A fitted model's guesses (not first-principles results):

ML-r2SCAN meta-GGA predicts that tetragonal SrZn2GaGe (space group #107) has a G-modulus of 43.5 GPa. ML-r²SCAN+rVV10 predicts that monoclinic ordered PdTe1.5Se0.5 (space group #12) has an enthalpy of formation of -0.31 eV atom⁻¹. ML-r2SCAN meta-GGA gives a-Si0.64B0.19Bi0.11Ca0.06O1.61N0.12 (remark: a learned potential made the glass) a static relative permittivity εr of 5.83. ML-GGA-PBEsol predicts that a (111)-oriented surface of orthorhombic hafnium digermanide (HfGe2) (space group #65) has a surface energy σ of 1.28 J/m^2. ML-r²SCAN+rVV10 predicts that a single La ↔ As site swap in tetragonal LaAs7S12 (space group #100) (charge: 0) has a formation energy of a close antisite pair of 1.18 eV. ML-r2SCAN meta-GGA gives a-Y2O3-Nb2O5-ZnO-Al2O3 (molar ratio 56.8:15.3:19.8:8.1) (remark: a learned potential made the glass) a static relative permittivity εr of 19.3. ML-r²SCAN+rVV10 predicts that monoclinic As2SeS2 (space group #14) (remark: without LO-TO splitting) has a highest optical phonon frequency at Γ of 374 1/cm. ML-r2SCAN meta-GGA predicts that hexagonal Nb4VN6 (space group #188) has a plasma frequency of 2.18 eV.